Surrogate-model predictions for materials that may not exist (not simulated directly).

| crystal | symmetry | method | C66 [GPa] |
|---|---|---|---|
| Nb9Ni4Ti | I4/mcm, tetragonal | ML-r²SCAN | 66 |